According to an ML model of a dielectric-dependent hybrid + SOC, the interface of KxAg1−xNbO3 (x = 0.5) with LaAlxIn1−xO3 (x = 0.75), pseudomorphic on CaTiO3(001) (remark: this method failed a lab check) has a barrier height for electrons going from K0.5Ag0.5NbO3 to LaAl0.75In0.25O3 of 3.25 eV.